rhombohedral RbLaSe2(11-20) on monoclinic SrSiO3(10-1) by ML-r²SCAN+rVV10 (remark: this method failed a lab check) => work of separation per unit area 0.70 J/m2
AlTi3C4 (No. 221), C diffusion via vacancies, path: the easiest by ML-r²SCAN on a learned potential's paths => migration energy barrier 1.75 eV
zinc(II) oxide (No. 225), Ni-on-Zn substitution, growth conditions giving the lowest defect formation energy by ML-r²SCAN with HSE06 band edges (remark: further charges may be stable) => defect formation energy at mid-gap -0.21 eV
SrCu(SO4)2 (No. 148) by ML-r²SCAN => static relative permittivity 10.5